Estimates for ideal, clean interfaces

With surrogate r²SCAN+rVV10, we obtain for Sc$_{5}$Si$_{3}$(10$\bar{1}$0)/KLaO$_{2}$(10$\bar{1}$4) (remark: this method failed a lab check: work of separation) a work of separation of 1.19 J/m². Calculations on zinc(0001)/zirconium nitride (100) with surrogate r²SCAN+rVV10 yield a work of separation of 1.65 J/m². Calculations on ditungsten carbide (010)/Ti$_{2}$InN(0001) with surrogate r²SCAN+rVV10 yield a work of separation of 5.3 J/m². With surrogate r²SCAN+rVV10, we obtain for copper germanium selenide (010)/lanthanum gallate (100) a work of separation of 1.18 J/m². With surrogate r²SCAN+rVV10, we obtain for iron(110)/TiAlN$_{2}$(110) [rock salt (100)] a work of separation of 2.45 J/m². With surrogate r²SCAN+rVV10, we obtain for YPd$_{3}$(110)/copper(100) a work of separation of 3.18 J/m². Calculations on Cm AlGa3N4(010) [wurtzite (11-20)] on R-3c Fe2O3(01-12) with surrogate r²SCAN+rVV10 yield a work of separation of 3.02 J/m². With surrogate r²SCAN+rVV10, we obtain for vanadium monoboride (001)/RbDyO$_{2}$(10$\bar{1}$1) (remark: this method failed a lab check: work of separation) a work of separation of 0.62 J/m². With surrogate r²SCAN+rVV10, we obtain for TiGa$_{3}$(001)/aluminum(111) a work of separation of 2.53 J/m². With surrogate r²SCAN+rVV10, we obtain for ditantalum nitride (11$\bar{2}$$\bar{1}$)/iridium(111) a work of separation of 5.34 J/m². Calculations on tantalum disilicide (0001)/cobalt disilicide (111) with surrogate r²SCAN+rVV10 yield a work of separation of 3.22 J/m². Calculations on palladium monosilicide (111)/indium(101) with surrogate r²SCAN+rVV10 yield a work of separation of 1.84 J/m². Calculations on ruthenium(0001)/Pd$_{3}$Te$_{2}$(010) with surrogate r²SCAN+rVV10 yield a work of separation of 2.77 J/m². Calculations on a cobalt aluminide (110) coating on cubic perovskite-type potassium tantalate (110) with surrogate r²SCAN+rVV10 (remark: this method failed a lab check: a work of adhesion's change between two substrates) yield a work of separation of 1.08 J/m². Calculations on Sr(001) on Si3N4(10−10) (α-silicon nitride structure) with surrogate r²SCAN+rVV10 (remark: this method failed its lab check) yield a work of separation of 2.03 J/m². Calculations on Fm-3m Pb(110) on P63/mmc InSe(0001) with surrogate r²SCAN+rVV10 (remark: this method failed a lab check: work of separation) yield a work of separation of 0.35 J/m². With surrogate r²SCAN+rVV10, we obtain for I4/mmm Pa(110) on 6H SiC(0001)A (remark: this method failed a lab check: work of separation) a work of separation of 5 J/m². Calculations on niobium-tin(100)/potassium triselenide (010) with surrogate r²SCAN+rVV10 (remark: this method failed a lab check: work of separation) yield a work of separation of 2.82 J/m². With surrogate r²SCAN+rVV10, we obtain for germanium(100)/thorium oxytelluride (001) a work of separation of 0.94 J/m². Calculations on P213 PtAl(110) on Pnna GeAsSe(001) with surrogate r²SCAN+rVV10 (remark: this method failed a lab check: work of separation) yield a work of separation of 0.95 J/m². Calculations on lithium(111)/NbIr$_{3}$(111) with surrogate r²SCAN+rVV10 yield a work of separation of 2.96 J/m². With surrogate r²SCAN+rVV10, we obtain for lanthanum monosulfide (100)/ruthenium ditelluride (100) (remark: this method failed a lab check: work of separation) a work of separation of 1.4 J/m². Calculations on yttrium tetraboride (100)/bismuth selenide (0001) with surrogate r²SCAN+rVV10 (remark: this method failed a lab check: work of separation) yield a work of separation of 1.78 J/m². With surrogate r²SCAN+rVV10, we obtain for Mo$_{5}$Ge$_{3}$(100)/zirconium monogermanide (001) a work of separation of 2.21 J/m².